Learned estimates of DFT results for real and hypothetical materials (not calculations).

When the (20-21) surface plane of C3Co3LaRu2 (P6/mmm) is calculated with an ML model of the study of adsorption in HSE06+D4 (starting from r2SCAN+rVV10's structures), the HSE06+D4 adsorption energy of oxygen is -1.4 eV.
We ran an ML model of the study of adsorption in HSE06 (starting from r2SCAN's structures) on the (130) surface plane of C2GaTa4 (Cmcm) and found that its Cl adsorption energy (HSE06) is -2.3 eV.
When the (010) surface of Y3CTe (Cmcm) is calculated with ML-r2SCAN, the E_ad of N using r²SCAN is -2.5 eV.
We ran ML-r2SCAN on the (211) surface plane of CoSb2 (Pa-3) and found that its CO adsorption energy (r2SCAN) is -1.6 eV.
When the (103) surface plane of CuMnS2 (P-4m2) is calculated with ML-r2SCAN, the OH adsorption energy (r2SCAN) is 0.3 eV.
When the (001) surface of AlHfN2 (P4/mmm) is calculated with ML-RPBE, the ΔE_O (RPBE) is -1.7 eV.
When the (100) surface of Ta2NbB2 (P4/mbm) is calculated with an ML model of the study of adsorption in HSE06 (starting from r2SCAN+rVV10's structures), the C adsorption energy (HSE06) is 1.0 eV.
We ran ML-RPBE on the (100) surface plane of IrV3 (Pm-3n) and found that its ΔE_H (RPBE) is -0.8 eV.
We ran ML-RPBE on the (010) surface plane of Ga3Sr2 (Cmcm) and found that its CO adsorption energy using the revised PBE functional of Hammer, Hansen and Nørskov is -0.8 eV.
We ran an ML model of the study of adsorption in HSE06+D4 (starting from r2SCAN's structures) on the (20-1) surface of Zr2NiGeSi (C2/m) and found that its HSE06+D4 adsorption energy of nitrogen is -1.5 eV.
When the (103) surface plane of As4BiInNRb2 (Imma) is calculated with an ML model of the study of adsorption in HSE06 (starting from r2SCAN's structures), the H adsorption energy (HSE06) is -0.4 eV.
We ran ML-RPBE on the (10-10) surface plane of NTi6 (P-31m) and found that its CO adsorption energy using the revised PBE functional of Hammer, Hansen and Nørskov is -3.1 eV.
We ran ML-r2SCAN on the (001) surface plane of NaSSbTh (Fddd) and found that its E_ad of Cl using r²SCAN is -1.4 eV.
When the (301) surface plane of Au5Pt4 (I4/mmm) is calculated with ML-RPBE, the ΔE_N (RPBE) is 1.1 eV.
When the (101) surface plane of Ca8In2Zn (Immm) is calculated with ML-r2SCAN, the E_ad of F using r²SCAN is -3.4 eV.
We ran an ML model of the study of adsorption in HSE06 (starting from r2SCAN's structures) on the (11-20) surface of AgBa3CoO6 (R-3c) and found that its H adsorption energy (HSE06) is -1.9 eV.
When the (11-21) surface plane of PbPd5 (P6/mmm) is calculated with ML-r2SCAN, the OH adsorption energy (r2SCAN) is 0.4 eV.
We ran ML-r2SCAN on the (100) surface plane of CuIn2 (P4/mmm) and found that its E_ad of F using r²SCAN is -0.8 eV.
When the (110) surface plane of BaMg2Ni4 (P42/mnm) is calculated with ML-RPBE, the OH adsorption energy using the revised PBE functional of Hammer, Hansen and Nørskov is -1.3 eV.
We ran an ML model of the study of adsorption in HSE06+D4 (starting from r2SCAN's structures) on the (101) surface plane of Ga2O9Sn3 (Pnma) and found that its HSE06-D4 adsorption energy of NH3 is -1.7 eV.
We ran an ML model of the study of adsorption in HSE06+D4 (starting from r2SCAN's structures) on the (110) surface plane of AgFeHfNiO5 (Pmn21) and found that its HSE06-D4 adsorption energy of CO is -0.9 eV.
When the (111) surface plane of BIr7 (Fm-3m) is calculated with an ML model of the study of adsorption in HSE06+D4 (starting from r2SCAN's structures), the HSE06+D4 adsorption energy of oxygen is 0.0 eV.
We ran an ML model of the study of adsorption in HSE06 (starting from r2SCAN's structures) on the (114) surface plane of GaMn3Pt4 (I4/mmm) and found that its energy of adsorption of CO from the Heyd–Scuseria–Ernzerhof (HSE06) functional is -1.3 eV.
We ran ML-RPBE on the (310) surface of Na4CoIr3P4 (Pm) and found that its ΔE_O (RPBE) is -0.3 eV.